ML-r2SCAN+rVV10 shifted to the HSE06 gap gives orthorhombic Sr3Mg2S4O5 in Pca21 an onset of direct absorption at 1 per μm of 3.56 eV.

ML-r2SCAN shifted to the HSE06 gap predicts that K2BAu4S4 in P-1 has an onset of direct absorption at 1 per μm of 2.50 eV.

ML-r2SCAN shifted to the HSE06 gap + spin-orbit coupling predicts that monoclinic Li2AcScTe4 in P2/m has an onset of direct absorption at 1 per μm of 1.83 eV.

ML-r2SCAN+U shifted to the HSE06 gap gives trigonal Ca11Fe2O14 in P-3m1 an onset of direct absorption at 1 per μm of 3.87 eV.

ML-r2SCAN+rVV10 shifted to the HSE06 gap predicts that rhombohedral Bi2MnS4 in R-3m has an onset of direct absorption at 1 per μm of 1.91 eV.

ML-r2SCAN+rVV10 shifted to the HSE06 gap predicts that orthorhombic Pb2SnS3 in Immm has an onset of direct absorption at 1 per μm of 0.66 eV.

ML-r2SCAN shifted to the HSE06 gap + spin-orbit coupling gives monoclinic ordered AlGaSnTe0.25Se0.75 in P21/c an onset of direct absorption at 1 per μm of 1.09 eV.

ML-r2SCAN+U shifted to the HSE06 gap gives monoclinic Ag5O3F7 in C2 an onset of direct absorption at 1 per μm of 1.44 eV.

ML-r2SCAN+rVV10 shifted to the HSE06 gap gives triclinic Se11In11N3O4 in P-1 an onset of direct absorption at 1 per μm of 1.72 eV.

ML-r2SCAN+rVV10 shifted to the HSE06 gap gives monoclinic S13H11CuNO4 in Cc an onset of direct absorption at 1 per μm of 3.00 eV.

ML-r2SCAN+rVV10 shifted to the HSE06 gap gives rhombohedral CdGe3Br8 in R-3m an onset of direct absorption at 1 per μm of 3.55 eV.

ML-r2SCAN shifted to the HSE06 gap predicts that monoclinic KTeOF3 in P21 has an onset of direct absorption at 1 per μm of 6.11 eV.

ML-r2SCAN shifted to the HSE06 gap predicts that triclinic KAu7S4 in P1 has an onset of direct absorption at 1 per μm of 2.16 eV.

ML-r2SCAN shifted to the HSE06 gap predicts that monoclinic TlB15As8P8 in C2 has an onset of direct absorption at 1 per μm of 2.23 eV.

ML-r2SCAN shifted to the HSE06 gap gives Lu2NbV3Bi2O16 in P1 an onset of direct absorption at 1 per μm of 4.24 eV.

ML-r2SCAN+U shifted to the HSE06 gap predicts that trigonal Tl3CrCl6 in P-31c has an onset of direct absorption at 1 per μm of 3.30 eV.

ML-r2SCAN shifted to the HSE06 gap gives triclinic AgNb(AsO4)2 in P-1 an onset of direct absorption at 1 per μm of 3.42 eV.

ML-r2SCAN+rVV10 shifted to the HSE06 gap predicts that monoclinic Ag2MgSnTe2S2 in C2 has an onset of direct absorption at 1 per μm of 1.31 eV.

ML-r2SCAN shifted to the HSE06 gap predicts that tetragonal Cu6As2SnS8 in P-4m2 has an onset of direct absorption at 1 per μm of 0.98 eV.

ML-r2SCAN shifted to the HSE06 gap gives rhombohedral K7VCl6F6 in R-3 an onset of direct absorption at 1 per μm of 2.31 eV.

ML-r2SCAN shifted to the HSE06 gap gives triclinic Y16MnGa15O48 in P-1 an onset of direct absorption at 1 per μm of 4.22 eV.

ML-r2SCAN shifted to the HSE06 gap predicts that trigonal BaSnTeO6 in P312 has an onset of direct absorption at 1 per μm of 5.18 eV.

ML-r2SCAN shifted to the HSE06 gap gives triclinic In28Ga3AsO48 in P-1 an onset of direct absorption at 1 per μm of 2.79 eV.

ML-r2SCAN+rVV10 shifted to the HSE06 gap gives C10Na5Ag2N3O4 in Cc an onset of direct absorption at 1 per μm of 3.68 eV.

ML-r2SCAN shifted to the HSE06 gap predicts that triclinic Ba8Sn4O17 in P1 has an onset of direct absorption at 1 per μm of 4.37 eV.

ML-r2SCAN+rVV10 shifted to the HSE06 gap gives triclinic La6ReCl10 in P1 an onset of direct absorption at 1 per μm of 0.74 eV.

ML-r2SCAN+rVV10 shifted to the HSE06 gap gives Rb2UCu2Cl11 in C2/m an onset of direct absorption at 1 per μm of 2.05 eV.

ML-r2SCAN shifted to the HSE06 gap gives LiNdW2O8 in P4/nnc an onset of direct absorption at 1 per μm of 5.53 eV.

ML-r2SCAN+rVV10 shifted to the HSE06 gap predicts that Tl2PdI2Cl2 in Pmm2 has an onset of direct absorption at 1 per μm of 2.55 eV.

ML-r2SCAN+rVV10 shifted to the HSE06 gap gives orthorhombic Cs2O2 in Pbam an onset of direct absorption at 1 per μm of 3.90 eV.

ML-r2SCAN+rVV10 shifted to the HSE06 gap predicts that triclinic O20H44Li2N4 in P-1 has an onset of direct absorption at 1 per μm of 6.52 eV.

ML-r2SCAN shifted to the HSE06 gap gives hexagonal Ba4TaNbO9 in P-6 an onset of direct absorption at 1 per μm of 5.04 eV.